Surrogate-model predictions

| compound | method | separation work [J m-2] |
|---|---|---|
| Na(100) covered by Ti3AlC2(0001) | ML-r2SCAN+rVV10 | 1.2 |